Estimates for ideal, clean interfaces

formula	functional	remark	interfacial work of separation [J/m^2]
P6/mmm ScB2(10-11) on Fm-3m NdTe(100)	surrogate r2SCAN+rVV10	-	1.69
V(100) on a NaTmS$_2$(0001) substrate	surrogate r2SCAN+rVV10	this method failed a lab check: work of separation	1.26
Ni(100) on a BiNbO$_4$(010) substrate	surrogate r2SCAN+rVV10	this method failed a lab check: work of separation	0.73
Sr$_2$Sn(100) on a GaBO$_3$(10-14) substrate	surrogate r2SCAN+rVV10	-	1.04
Ni$_3$C(10-14) on a TaC(100) substrate	surrogate r2SCAN+rVV10	-	3.49
SrSn(001) on a CuAl$_2$(101) substrate	surrogate r2SCAN+rVV10	-	1.41
MgB$_2$(0001) on a GaP(110) substrate	surrogate r2SCAN+rVV10	this method failed a lab check: work of separation	2.23
Sr$_2$Ge(100) on a HfO$_2$(001) (Pbca) substrate	surrogate r2SCAN+rVV10	-	1.21
TiSi(001) on an YOF(0001) substrate	surrogate r2SCAN+rVV10	this method failed a lab check: work of separation	0.93
Er(10-10) on a DyH$_2$(110) substrate	surrogate r2SCAN+rVV10	-	1.78
Hf$_2$S(0001) on an Ag$_2$SeO$_4$(011) substrate	surrogate r2SCAN+rVV10	this method failed a lab check: work of separation	5.78
Y$_2$C(0001) on a Hf$_5$Te$_4$(110) substrate	surrogate r2SCAN+rVV10	-	1.57
CoPt(001) on an AlSb(110) substrate	surrogate r2SCAN+rVV10	this method failed a lab check: work of separation	2.63
ThNi$_2$(10-10) on a ZrRh$_3$(100) substrate	surrogate r2SCAN+rVV10	-	5.13
MgPd(111) on a ZrB$_{12}$(100) substrate	surrogate r2SCAN+rVV10	-	2.81
TaIr$_3$(100) on a Ta$_2$B(001) substrate	surrogate r2SCAN+rVV10	-	6.72